Q: What does an ML model of a dielectric-dependent hybrid with spin–orbit coupling give for the CaSn$_{x}$Ti$_{1-x}$O$_{3}$ (x = 0.75)/LaGa$_{x}$Sc$_{1-x}$O$_{3}$ (x = 0.75) interface, pseudomorphic on LaScO$_{3}$(001) (remark: this method failed a lab check)?
A: The hole barrier from the first layer into the second is -0.39 eV.

Task: estimate the ML model of a dielectric-dependent hybrid with spin–orbit coupling result for CaSnO3/Ca0.5Pb0.5Sn0.5Ti0.5O3 on KNb0.5Sb0.5O3(001) (remark: this method failed a lab check).
Answer: hole barrier from the first layer into the second -1.79 eV

Q: What does an ML model of a dielectric-dependent hybrid with spin–orbit coupling give for the La$_{x}$Bi$_{1-x}$InO$_{3}$ (x = 0.5)/AgTa$_{x}$Sb$_{1-x}$O$_{3}$ (x = 0.25) interface, pseudomorphic on KTaO$_{3}$(001) (remark: this method failed a lab check)?
A: The hole barrier from the first layer into the second is 0.31 eV.

Q: What does an ML model of a dielectric-dependent hybrid with spin–orbit coupling give for the K$_{x}$Na$_{1-x}$TaO$_{3}$ (x = 0.5)/BaZrO$_{3}$ interface, pseudomorphic on CaHfO$_{3}$(001) (remark: this method failed a lab check)?
A: The hole barrier from the first layer into the second is 0.17 eV.

Task: estimate the ML model of a dielectric-dependent hybrid with spin–orbit coupling result for the Na$_{x}$Ag$_{1-x}$TaO$_{3}$ (x = 0.5)/PbTiO$_{3}$ interface, pseudomorphic on AgTaO$_{3}$(001) (remark: this method failed a lab check).
Answer: hole barrier from the first layer into the second -0.71 eV

Q: What does an ML model of a dielectric-dependent hybrid with spin–orbit coupling give for β-Al0.25Ga1.75O3/β-Al0.75In0.5Ga0.75O3 on β-Al0.75In0.25GaO3(001) (remark: this method failed a lab check)?
A: The hole barrier from the first layer into the second is -0.12 eV.

Q: What does an ML model of a dielectric-dependent hybrid with spin–orbit coupling give for the Sr$_{0.5}$Pb$_{0.5}$Zr$_{0.25}$Hf$_{0.75}$O$_{3}$/LaYO$_{3}$ interface, pseudomorphic on SmScO$_{3}$(001) (remark: this method failed a lab check)?
A: The hole barrier from the first layer into the second is 0.70 eV.

Task: estimate the ML model of a dielectric-dependent hybrid with spin–orbit coupling result for the β-Al$_{1.5}$In$_{0.25}$Ga$_{0.25}$O$_{3}$/β-Al$_{1.25}$In$_{0.5}$Ga$_{0.25}$O$_{3}$ interface, pseudomorphic on β-Al$_{0.75}$In$_{0.25}$GaO$_{3}$(010) (remark: this method failed a lab check).
Answer: hole barrier from the first layer into the second -0.05 eV

Q: What does an ML model of a dielectric-dependent hybrid with spin–orbit coupling give for LaGa0.75Sc0.25O3/Sr0.5Ca0.5ZrO3 on K0.5Ag0.5TaO3(001) (remark: this method failed a lab check)?
A: The hole barrier from the first layer into the second is 0.51 eV.

Q: What does an ML model of a dielectric-dependent hybrid with spin–orbit coupling give for the β-Ga$_{2}$O$_{3}$/β-Al$_{0.75}$In$_{0.5}$Ga$_{0.75}$O$_{3}$ interface, pseudomorphic on β-Al$_{0.5}$In$_{0.25}$Ga$_{1.25}$O$_{3}$(010) (remark: this method failed a lab check)?
A: The hole barrier from the first layer into the second is -0.04 eV.

Task: estimate the ML model of a dielectric-dependent hybrid with spin–orbit coupling result for the La$_{0.5}$Y$_{0.5}$Sc$_{0.25}$In$_{0.75}$O$_{3}$/KTa$_{x}$Nb$_{1-x}$O$_{3}$ (x = 0.25) interface, pseudomorphic on BiInO$_{3}$(001) (remark: this method failed a lab check).
Answer: hole barrier from the first layer into the second -0.23 eV

Q: What does an ML model of a dielectric-dependent hybrid with spin–orbit coupling give for the β-Al$_{0.5}$In$_{0.25}$Ga$_{1.25}$O$_{3}$/β-AlGaO$_{3}$ interface, pseudomorphic on β-AlGaO$_{3}$(010) (remark: this method failed a lab check)?
A: The hole barrier from the first layer into the second is 0.17 eV.

Q: What does an ML model of a dielectric-dependent hybrid with spin–orbit coupling give for the PbHf$_{x}$Sn$_{1-x}$O$_{3}$ (x = 0.75)/SrSn$_{x}$Ti$_{1-x}$O$_{3}$ (x = 0.5) interface, pseudomorphic on Sr$_{0.5}$Ca$_{0.5}$HfO$_{3}$(001) (remark: this method failed a lab check)?
A: The hole barrier from the first layer into the second is 0.97 eV.

Task: estimate the ML model of a dielectric-dependent hybrid with spin–orbit coupling result for the β-(Al$_{x}$Ga$_{1-x}$)$_{2}$O$_{3}$ (x = 0.375)/β-Al$_{x}$In$_{1-x}$GaO$_{3}$ (x = 0.75) interface, pseudomorphic on β-Al$_{1.25}$Ga$_{0.75}$O$_{3}$(−201) (remark: this method failed a lab check).
Answer: hole barrier from the first layer into the second -0.25 eV

Q: What does an ML model of a dielectric-dependent hybrid with spin–orbit coupling give for the K$_{x}$Ag$_{1-x}$TaO$_{3}$ (x = 0.5)/PbTiO$_{3}$ interface, pseudomorphic on KTaO$_{3}$(001) (remark: this method failed a lab check)?
A: The hole barrier from the first layer into the second is -0.94 eV.

Q: What does an ML model of a dielectric-dependent hybrid with spin–orbit coupling give for the β-Al$_{1.25}$In$_{0.5}$Ga$_{0.25}$O$_{3}$/β-Al$_{0.75}$In$_{0.5}$Ga$_{0.75}$O$_{3}$ interface, pseudomorphic on β-In$_{0.25}$Ga$_{1.75}$O$_{3}$(−201) (remark: this method failed a lab check)?
A: The hole barrier from the first layer into the second is -0.20 eV.